Estimated by a model fitted to DFT

Calculations on the Re-As pair (ReSi–AsSi) in 4H-SiC with ML-predicted HSE06 yield a binding energy (positive if they attract) (As_Si(+1) + Re_Si(+1) → As_Si–Re_Si(+2)) of -0.36 eV.
With ML-predicted HSE06, we obtain for Zn on Ge's site next to interstitial C in diamond-cubic Ge (space group Fd-3m) a binding energy (positive if they attract) (Fermi level at the valence band's top) of 1.38 eV.
Calculations on the Pt-Be pair (PtC–BeC) in C (space group Fd-3m) with ML-estimated HSE06 (remark: shallow levels aren't counted) yield a transition level above valence band (+1/0) of 1.42 eV.
With ML-predicted HSE06, we obtain for Ba on Si's site next to S on O's site in α-quartz SiO2 (space group P3221) (remark: shallow levels aren't counted) a transition level above valence band (+1/0) of 2.76 eV.
Calculations on the Ta-Be pair (TaIn–BeIn) in ZB InP with ML-predicted HSE06 yield a binding energy (positive if they attract) (between neutral defects) of 1.51 eV.
Calculations on Si on Sc's site next to interstitial Cr in cubic Sc2O3 (space group Ia-3) with surrogate HSE06 yield a binding energy (positive if they attract) (Si_Sc(+1) + Cr_i(+2) → Si_Sc–Cr_i(+3)) of 0.35 eV.
Calculations on Ge hopping between interstitial positions in zinc-blende GaSb (charge state 0) with ML-predicted r²SCAN yield a migration barrier of 0.56 eV.
Calculations on the W-Na pair (WB–NaB) in c-BAs with estimated HSE06 (remark: shallow levels aren't counted) yield a transition level above valence band (+2/+1) of 0.06 eV.